Q: What does ML-r²SCAN+rVV10 give for In(001) on Zr2Ni(101), lattice match 3?
A: The contact potential difference (CPD) is 0.45 eV.

Q: What does ML-r²SCAN+rVV10 give for fcc Co(111) on PtSb(10-10)?
A: The contact potential difference (CPD) is 0.50 eV.

Task: estimate the ML-r²SCAN+rVV10 result for Al(111) on monoclinic MoO2(100).
Answer: contact potential difference (CPD) -0.09 eV

Task: estimate the ML-r²SCAN+rVV10 result for Sn(100) on Y5Ge3(0001).
Answer: contact potential difference (CPD) 1.75 eV

Q: What does ML-r²SCAN+rVV10 give for Pm-3m HfIr3(110) on Cmcm ZrTe5(010)?
A: The contact potential difference (CPD) is 0.23 eV.

Task: estimate the ML-r²SCAN+rVV10 result for As(0001) on Ti3InN(111).
Answer: contact potential difference (CPD) -0.14 eV

Q: What does ML-r²SCAN+rVV10 give for Fm-3m Pt(111) on I4/mcm Nb5Ge3(110), fit 3?
A: The contact potential difference (CPD) is 1.86 eV.

Task: estimate the ML-r²SCAN+rVV10 result for P63/mmc Ti(0001) on P-6m2 WC(10-10), fit 2.
Answer: contact potential difference (CPD) -0.75 eV

Q: What does ML-r²SCAN+rVV10 give for HfIr3(111) on Cu(100), lattice match 3?
A: The contact potential difference (CPD) is 0.37 eV.

Q: What does ML-r²SCAN+rVV10 give for YSb(100) on β-W(110)?
A: The contact potential difference (CPD) is -0.50 eV.

Task: estimate the ML-r²SCAN+rVV10 result for Ti3Al(10-10) on Au(111).
Answer: contact potential difference (CPD) -1.53 eV

Task: estimate the ML-r²SCAN+rVV10 result for V2AlC(0001) on ScRh3(100).
Answer: contact potential difference (CPD) -0.09 eV

Task: estimate the ML-r²SCAN+rVV10 result for Zr(0001) on MnAl(001).
Answer: contact potential difference (CPD) 0.21 eV

Task: estimate the ML-r²SCAN+rVV10 result for P63/mmc TaS2(0001) on Fm-3m HfC(100).
Answer: contact potential difference (CPD) 1.85 eV

Q: What does ML-r²SCAN+rVV10 give for LaB6(111) on MnAl(001)?
A: The contact potential difference (CPD) is -0.03 eV.

Q: What does ML-r²SCAN+rVV10 give for Mo2GaC(0001) on DyH2(111)?
A: The contact potential difference (CPD) is 1.79 eV.

Task: estimate the ML-r²SCAN+rVV10 result for Pt(111) on CoSi(110).
Answer: contact potential difference (CPD) 0.67 eV

Q: What does ML-r²SCAN+rVV10 give for ZrW2(100) on IrGe(001)?
A: The contact potential difference (CPD) is -0.75 eV.

Q: What does ML-r²SCAN+rVV10 give for TiSi2(111) (Fddd) on Ni3Sn4(20-1)?
A: The contact potential difference (CPD) is 0.22 eV.

Q: What does ML-r²SCAN+rVV10 give for TiN(100) on Rh(110)?
A: The contact potential difference (CPD) is -1.78 eV.

Q: What does ML-r²SCAN+rVV10 give for Cu(111) on ZrSi2(021)?
A: The contact potential difference (CPD) is 0.03 eV.

Task: estimate the ML-r²SCAN+rVV10 result for Zr(0001) on NiB(111).
Answer: contact potential difference (CPD) -0.94 eV

Task: estimate the ML-r²SCAN+rVV10 result for P4/nmm TaMoN(001) on I41md NbAs(001).
Answer: contact potential difference (CPD) -1.36 eV

Task: estimate the ML-r²SCAN+rVV10 result for VRh3(110) on monoclinic MoO2(10-1).
Answer: contact potential difference (CPD) -0.65 eV

Task: estimate the ML-r²SCAN+rVV10 result for TaB2(10-11) on ZrSi(010).
Answer: contact potential difference (CPD) -0.04 eV

Task: estimate the ML-r²SCAN+rVV10 result for BaNbO3(110) on Cu(110), lattice match 3.
Answer: contact potential difference (CPD) -1.45 eV

Task: estimate the ML-r²SCAN+rVV10 result for TaIrTe4(001) on Cu(100), lattice match 2.
Answer: contact potential difference (CPD) -0.11 eV

Q: What does ML-r²SCAN+rVV10 give for Zr3AlN(010) on NdZn(110)?
A: The contact potential difference (CPD) is 0.68 eV.

Q: What does ML-r²SCAN+rVV10 give for PtSi(011) on TaC(100)?
A: The contact potential difference (CPD) is 1.41 eV.

Task: estimate the ML-r²SCAN+rVV10 result for ErSb(100) on YGe(001).
Answer: contact potential difference (CPD) 0.82 eV

Task: estimate the ML-r²SCAN+rVV10 result for VN(100) on V(100).
Answer: contact potential difference (CPD) -0.11 eV

Task: estimate the ML-r²SCAN+rVV10 result for P63/mmc Cr2AlC(10-10) on Fddd TiSi2(010).
Answer: contact potential difference (CPD) -0.05 eV